Neural-network predictions for possibly hypothetical materials.

Sb(0001) bonded to HfSiO₄(100) (zircon type) by ML-r²SCAN+rVV10 (remark: this method failed a lab check) → W_sep 0.35 J m-2
Ir(001) bonded to B-ended TiB₂(0001) (aluminium diboride type) by ML-r²SCAN+rVV10 (remark: this method failed a lab check) → W_sep 5.64 J m-2
In(101) bonded to AlF₃(011̄2) (rhombohedral trifluoride type) by ML-r²SCAN+rVV10 (remark: this method failed a lab check) → W_sep 0.26 J m-2
Nb(110) bonded to MoB(112) (α-MoB type) by ML-r²SCAN+rVV10 (remark: this method failed a lab check) → W_sep 4.79 J m-2
Rh(001) bonded to Ta₂O₅(100) (B-type pentoxide type) by ML-r²SCAN+rVV10 (remark: this method failed a lab check) → W_sep 1.55 J m-2
Ru(0001) bonded to MgO(001) (rock salt type) by ML-r²SCAN+rVV10 (remark: this method failed a lab check) → W_sep 0.88 J m-2
Bi(0001) bonded to SrO(110) (rock salt type) by ML-r²SCAN+rVV10 (remark: this method failed a lab check) → W_sep 0.73 J m-2
RuAl(110) on LaScO3(001) (orthorhombic perovskite structure) by ML-r²SCAN+rVV10 (remark: this method failed a lab check) → W_sep 1.66 J m-2
Cu(001) bonded to Y₂Si₂O₇(110) (thortveitite type) by ML-r²SCAN+rVV10 (remark: this method failed a lab check) → W_sep 0.96 J m-2
Mo(110) bonded to TaB(111) (CrB type) by ML-r²SCAN+rVV10 (remark: this method failed a lab check) → W_sep 5.19 J m-2
Ni(001) bonded to TiSi₂(111) (C49 structure) by ML-r²SCAN+rVV10 (remark: this method failed a lab check) → W_sep 4.26 J m-2
W(110) bonded to V₂O₅(001) (shcherbinaite type) by ML-r²SCAN+rVV10 (remark: this method failed a lab check) → W_sep 2.53 J m-2